Values estimated by a neural network for known or invented materials (not first-principles results):

ML-DFT-r2SCAN predicts that the amorphous ZrO2–crystalline OsRh interface, interfacial oxygen 7 nm⁻² (remark: a learned potential made the glass; this method failed a lab check) has an effective work function (EWF) of 5.79 eV.
ML-DFT-r2SCAN predicts that the amorphous HfO2–Os3Mg interface (remark: a learned potential made the glass; this method failed a lab check) has an effective work function (EWF) of 3.59 eV.